Ba1 Sb2 [P21/m, #11] | ML-r²SCAN | ωp: 0.87 eV